Estimates, from a fitted model

Columns: ML-estimated enthalpy of formation [eV per atom]; ML-estimated average atomic volume [Å³ per atom]; ML-estimated characteristic Debye temperature [kelvin]; ML-estimated highest zone-center phonon frequency [cm-1]; ML-estimated total thermal conductivity [W/(cm K)]
SO -0.85 19.49 205 947 0.0433
Cr$_2$TeF$_{14}$ -2.32 13.50 250 790 0.0142
Sr$_2$CrS$_5$ -1.47 22.7 273 490 0.0131
PBrO -1.07 24.0 170 991 0.0293
I$_4$Co -0.17 35.9 116 230 0.0093
BaH$_8$Br$_2$O$_4$ -1.36 13.04 241 3154 0.0114
trigonal PtI$_2$ (space group P$\bar{3}$m1, trigonal) -0.17 32.0 122 183 0.0246
BaTi$_{0.8}$V$_{0.2}$O$_3$ -3.35 13.00 432 747 0.0197